ML-DFT (r2SCAN) predicts that CuLi2Zn3 [No. 164] has a plasma frequency ω_p of 7.98 eV.
ML-r2SCAN+rVV10 with HSE06 band edges predicts that the titanium ditelluride/monolayer zirconium diselenide junction (remark: this method failed a lab check) has an E_c − E_F at the interface of 0.26 eV.